Surrogate-model predictions

We ran surrogate r²SCAN+rVV10 on orthorhombic SrSn(111)/rhombohedral RbSmO2(10-14) (remark: this method failed a lab check: work of separation) and found that its ideal work of separation (W_sep) is 0.52 J/m2. When P63/mmc Tc(0001) on P-3m1 CaMg2As2(0001) is calculated with surrogate r²SCAN+rVV10 (remark: this method failed a lab check: work of separation), the ideal work of separation (W_sep) is 1.81 J/m2. We ran surrogate r²SCAN+rVV10 on hexagonal NbAu2(11-20)/tetragonal LaOF(001) (remark: this method failed a lab check: work of separation) and found that its ideal work of separation (W_sep) is 1.29 J/m2. We ran surrogate r²SCAN+rVV10 on TiSi2(010) [Cmcm]/cubic Sc2O3(100) (remark: this method failed a lab check: work of separation) and found that its ideal work of separation (W_sep) is 1.42 J/m2. When Fm-3m Cs2SnCl6(110) on Fd-3m Ge(110) is calculated with surrogate r²SCAN+rVV10, the ideal work of separation (W_sep) is 0.68 J/m2. When tetragonal Fe2B(101)/rhombohedral Pt3Te4(0001) is calculated with surrogate r²SCAN+rVV10, the ideal work of separation (W_sep) is 1.35 J/m2. When orthorhombic CsCuO(110)/hexagonal AlN(10-10) is calculated with surrogate r²SCAN+rVV10, the ideal work of separation (W_sep) is 0.73 J/m2. We ran surrogate r²SCAN+rVV10 on tetragonal CuInSe2(110)/tetragonal InGaAs2(112) [zincblende (110)] and found that its ideal work of separation (W_sep) is 1.25 J/m2.